Machine-learning estimates for real and hypothetical materials (not simulated directly):

When hexagonal Hf(0001)/SiC(100) [F-43m] is calculated with ML-r²SCAN+rVV10 with HSE06 band edges (remark: this method failed a lab check), the electron Schottky barrier is 0.33 eV.